Estimates from a network trained on simulations for known or invented materials (not simulated directly).

Compound & Space group & Functional & Result \\
\hline
monoclinic Ga$_2$VNbO$_6$ & P2$_1$/c & ML-r2SCAN+U and HSE06 & ε$_∞$ 5.5 \\
tetragonal Rb$_2$UO$_4$ & I4/mmm & ML-r²SCAN & ε$_∞$ 3.5 \\
triclinic NaV$_3$O$_7$ & P1 & ML-r²SCAN & ion-clamped dielectric constant (r²SCAN) 5.3 \\
monoclinic Sr$_2$Mg$_2$TiN$_4$ & P2$_1$/m & ML-r²SCAN & ion-clamped dielectric constant (r²SCAN) 5.5 \\
double perovskite La$_2$ZnRhO$_6$ & - & ML-HSE & ε$_∞$ 5.9 \\
orthorhombic TiZnCaS$_4$ & Ama2 & ML-r²SCAN & ε$_∞$ 5.5 \\
AgGaP2O7 & P21/c & ML-r2SCAN+U and HSE06 & ε$_∞$ 2.9 \\
CsZnI3 & P63/mmc & ML-HSE & ε$_∞$ 3.8 \\